Neural-network predictions for real and hypothetical materials (not calculations):

## Pd5Ge3 (space group P63/mcm)
ML-r2SCAN meta-GGA results
longitudinal sound velocity v<sub>L</sub>: 4.5 km s⁻¹

## O<sub>5</sub>SbSc<sub>6</sub> (space group #12)
ML-r2SCAN meta-GGA results
longitudinal sound velocity v<sub>L</sub>: 6.9 km s⁻¹